ML-r²SCAN gives Nb6Cr2Tc2Os (space group Pmmm) a predicted bandgap energy of 0.0 eV.

ML-r2SCAN+U predicts that the Bi_Sc + Sc_Bi antisite pair in Bi3ScO7 (space group P2_1) (charge: 0) has an energy cost of swapping two nearby atoms of 0.3 eV.

ML-r²SCAN predicts that Mo0.72Ta0.17Co0.11 glass (remark: a learned potential made the glass) has a material density of 11.2 g/cm³.

ML-r²SCAN predicts that the (110) surface plane of NbMnCoRu (space group F-43m) has a surface formation energy of 2.5 J/m².

ML-r2SCANh gives Ba4Be3Ge3O13 (space group I4/mmm) an electronic part of the relative permittivity (ε_el) of 3.2.

an ML model of the study of adsorption in HSE06 (starting from r2SCAN's structures) gives the (101) surface plane of Nb3Cr3Ga2Si9 (space group P4/mmm) a CO adsorption energy (HSE06) of -1.8 eV.

ML-r²SCAN gives Ge (111) with a ZrNi overlayer an interface energy per unit area of -0.3 J/m².

an ML model of the study of adsorption in HSE06 (starting from r2SCAN's structures) gives the (301) surface plane of Co10Ni8Ir5Au4 (space group I4/mmm) an OH adsorption energy (HSE06) of -0.1 eV.

ML-r2SCAN+rVV10 predicts that the MAX-phase Ti2AlN (0001)/anti-Ruddlesden–Popper Ca4Bi2O (001) interface (remark: this method failed a lab check) has a separation work of 1.7 J/m².

ML-r2SCAN+U and HSE06 predicts that LiMnFeO3 (space group Cm) has a total (electronic + ionic) dielectric constant of 10.

ML-r2SCAN with HSE06 band edges predicts that Cl_O in Zn2WO4 (space group C2/c) (at the defect's most favorable μ limit) (remark: further charges may be stable) has a defect formation energy with E_F halfway between the VBM and CBM of 1.6 eV.

ML-GGA-PBEsol gives U2Fe3Ge (space group P6_3/mmc) an electrical resistivity at 300 K of 77 μΩ·cm.

ML-HSE gives lacroixite (NaAl(PO4)F) an electronic part of the relative permittivity (ε_el) of 2.5.

ML-r²SCAN gives the (010) surface plane of Mg5TaN4 (space group P2/c) a WF of 3.1 eV.

ML-r²SCAN predicts that Ge (001) with a CuTe overlayer has an interface energy per unit area of 0.4 J/m².

ML-r²SCAN predicts that an isolated Fe solute atom in fcc Pd has an enthalpy of solution from the pure element of -0.8 eV.

ML-r2SCAN+rVV10 predicts that Sr5Ir4As4Cl2F4 (space group Cmc2_1) has an E_form of -2.2 eV atom⁻¹.

ML-r²SCAN gives the (001) surface of Ni29Zn5P5 (space group P4mm) an energy of adsorption of CO (r²SCAN meta-GGA) of -1.7 eV.

ML-r2SCAN+rVV10 predicts that GaGe3As4 (space group P4_332) has a predicted bandgap energy of 0.4 eV.

ML-r2SCAN+rVV10 predicts that the (100) surface plane of NaGe2Br5 (space group C2) (from the bulk band edges) has an ionization potential (IP) of 6.0 eV.

ML-r2SCAN+U and PBEsol+U gives Bi4MnFe3O12 (space group P1) an electronic part of the relative permittivity (ε_el) of 7.8.

ML-r²SCAN predicts that a neutral Ca vacancy in CaN3 (space group P-1) (Ca-rich) has a formation enthalpy of 4.0 eV.

ML-r2SCAN+U gives Sr2CoWO6 (space group C2/m) a hole effective mass of 5 m_0.

ML-r²SCAN gives a crystalline Mg3Zr/amorphous Al2O3 gate stack (remark: a learned potential made the glass; this method failed a lab check) an effective work function of 3.4 eV.